Surrogate-model predictions

ML-r2SCAN+rVV10 predicts that the CuAu(101)/N-terminated tungsten carbide-structured TaN(10−12) interface (remark: this method has passed no lab check, and failed one on pairs that react) has an ideal work of separation of 1.5 J/m².
ML-r2SCAN+rVV10 predicts that Im-3m Nb(111) on Cmcm NbB(010) has an ideal work of separation of 4.6 J/m².
ML-r2SCAN+rVV10 predicts that Fm-3m Ag(100) on Cmcm BaPdS2(110) (remark: this method failed a lab check: work of separation) has an ideal work of separation of 0.8 J/m².
ML-r2SCAN+rVV10 predicts that Pd(111) on HfO2(001) (tetragonal zirconia structure) (remark: this method failed a lab check: a work of adhesion's change between two substrates) has an ideal work of separation of 1.3 J/m².
ML-r2SCAN+rVV10 predicts that the CaSnO3(10-14) [R-3]/CaP(10-10) [P-62m] interface has an ideal work of separation of 1.3 J/m².
ML-r2SCAN+rVV10 gives Fm-3m Al(111) on Fd-3m LiGa(110) an ideal work of separation of 1.3 J/m².
ML-r2SCAN+rVV10 predicts that the YSb(100) [Fm-3m]/Te(10-10) [P3_121] interface (remark: this method failed a lab check: work of separation) has an ideal work of separation of 0.6 J/m².
ML-r2SCAN+rVV10 gives the NbPd3(101) [I4/mmm]/Cu(111) [Fm-3m] interface an ideal work of separation of 3.6 J/m².
ML-r2SCAN+rVV10 gives I4/mmm MoSi2(101) on R-3m KLaS2(10-11) (remark: this method failed a lab check: work of separation) an ideal work of separation of 0.9 J/m².
ML-r2SCAN+rVV10 gives the HgIn(01-12) [R-3m]/LiPb(11-20) [R-3m] interface an ideal work of separation of 0.9 J/m².
ML-r2SCAN+rVV10 predicts that the La(111)/Sr-terminated SrMoO3(001) interface (remark: this method has passed no lab check, and failed one on pairs that react) has an ideal work of separation of 1.5 J/m².
ML-r2SCAN+rVV10 predicts that P3121 IrGe4(10-11) on F-43m BP(110) (remark: this method failed a lab check: work of separation) has an ideal work of separation of 1.8 J/m².
ML-r2SCAN+rVV10 gives the CoGe(001) [C2/m]/WO3(001) [P4/nmm] interface (remark: this method failed a lab check: work of separation) an ideal work of separation of 1.2 J/m².
ML-r2SCAN+rVV10 predicts that the Ce(111)/TiB(101) interface (remark: this method has passed no lab check, and failed one on pairs that react) has an ideal work of separation of 3.5 J/m².
ML-r2SCAN+rVV10 gives the Co2FeGa(100) [Fm-3m]/TbN(100) [Fm-3m] interface (remark: this method failed a lab check: work of separation) an ideal work of separation of 2.7 J/m².
ML-r2SCAN+rVV10 predicts that the YH2(111) [Fm-3m]/WC(11-20) [P-6m2] interface has an ideal work of separation of 2.6 J/m².
ML-r2SCAN+rVV10 predicts that the ZrGe(110) [Pnma]/Cr3C2(001) [Pnma] interface has an ideal work of separation of 3.5 J/m².
ML-r2SCAN+rVV10 predicts that the CaHI(001) [P4/nmm]/GeTe(100) [Fm-3m] interface has an ideal work of separation of 0.3 J/m².
ML-r2SCAN+rVV10 gives the Tl(10-10) [P6_3/mmc]/Ti6Ge5(110) [Ibam] interface an ideal work of separation of 1.5 J/m².
ML-r2SCAN+rVV10 gives the Nb2Se(001) [C2/m]/HfC(100) [Fm-3m] interface an ideal work of separation of 1.7 J/m².
ML-r2SCAN+rVV10 predicts that the CuGaO2(01-12) [R-3m]/PbClF(001) [P4/nmm] interface has an ideal work of separation of 0.4 J/m².
ML-r2SCAN+rVV10 predicts that the Cr5B3(101) [I4/mcm]/Co(100) [Fm-3m] interface has an ideal work of separation of 5.3 J/m².
ML-r2SCAN+rVV10 predicts that the Al2TiO5(010) [Cmcm]/MoO3(100) [Pnma] interface has an ideal work of separation of 0.2 J/m².
ML-r2SCAN+rVV10 predicts that the Ti5Se4(100) [I4/m]/Sr2PdO3(001) [Immm] interface (remark: this method failed a lab check: work of separation) has an ideal work of separation of 0.3 J/m².